1. Ge₃₅Te₃₃Se₂₃Si₉ glass: ML-r2SCAN+rVV10 (remark: a learned potential made the glass) material density 4.82 g/cm^3
2. La₀.₅₃Ge₀.₄₇O₀.₅₃N₀.₈ glass: ML-r2SCAN+rVV10 (remark: a learned potential made the glass) material density 5.81 g/cm^3
3. In₂O₃-Ga₂O₃-SiO₂ glass (molar ratio 61.8:20:18.2): ML-r2SCAN+rVV10 (remark: a learned potential made the glass) material density 6.11 g/cm^3
4. GeO₂-MgO-Al₂O₃ glass (molar ratio 85.1:12.3:2.6): ML-r2SCAN+rVV10 (remark: a learned potential made the glass) material density 3.83 g/cm^3